Surrogate-model predictions

## Im-3m Nb(100) on I4/mmm ZrAl3(001)
ML-predicted r²SCAN+rVV10 results
ideal work of separation: 3.8 J/m²

## Fm-3m HoTe(100) on Fd-3m ZnGa2O4(100)
ML-predicted r²SCAN+rVV10 results
remark: this method failed a lab check: work of separation
ideal work of separation: 2.3 J/m²

## hexagonal CdSe(10$\bar{1}$0) covered by hexagonal ThIr$_5$(10$\bar{1}$0)
ML-predicted r²SCAN+rVV10 results
remark: this method failed a lab check: work of separation
ideal work of separation: 1.9 J/m²

## R-3m Sb(0001) on C2/c LuNbO4(22-1)
ML-predicted r²SCAN+rVV10 results
remark: this method failed a lab check: work of separation
ideal work of separation: 0.4 J/m²

## P42/mnm GeO2(101) on Fm-3m SrS(100)
ML-predicted r²SCAN+rVV10 results
ideal work of separation: 1 J/m²

## rhombohedral KErS$_2$(0001) covered by tetragonal Sr$_4$P$_2$O(110)
ML-predicted r²SCAN+rVV10 results
ideal work of separation: 0.8 J/m²

## P6/mmm SrPd5(0001) on Fd-3m SrPd2(111)
ML-predicted r²SCAN+rVV10 results
ideal work of separation: 2.8 J/m²